Rough figures, taken from calculations and perturbed at random

At the approximate r2SCAN level, interstitial Hf diffusion in bixbyite Y₂O₃ (net charge +4) (remark: r2SCAN's barrier changed by -0.49 eV from the smaller supercell to the larger, so it may not be converged in the cell's size; In r2SCAN a form with the displaced host atom further from the guest, or the host further rearranged, lies up to 0.4 eV below the lowest compact form) shows an energy barrier for three-dimensional migration of 1.8 eV.